Surrogate-model predictions

{"formula": "3C-silicon carbide", "case": "migration of the nitrogen interstitial, +2 charge state", "xc": "ML-r2SCAN meta-GGA", "migration barrier [eV]": 2.41}